Rough figures, taken from calculations and perturbed at random

## HfSiO4 (I41/amd), mobile interstitial Mo in the +2 charge state, zircon-type, unpaired electrons: 2
approximate HSE06 results
long-range migration barrier (along [0 0 1]): 0.92 eV

## AlAs (F-43m), S_As–V_As complex in charge state -2, zinc-blende
approximate r2SCAN results
activation energy for migration (in all three dimensions): 2.92 eV

## TiO2 (P42/mnm), interstitial Cr diffusion, rutile, charge +3, unpaired electrons: 3
approximate HSE06 results
remark: By the program's test, r2SCAN's top is a crossing of two electronic states, and not a smooth saddle
migration energy (along [0 0 1]): 1.06 eV

## diamond, interstitially diffusing K carrying total charge +1
approximate HSE06 results
kinetic barrier to long-range diffusion (in all three dimensions): 2.63 eV

## Cu (Fm-3m), Mo migration by the vacancy mechanism, fcc, on Cu's site, paired with a vacancy of Cu
approximate r2SCAN results
migration enthalpy (in all three dimensions): 0.59 eV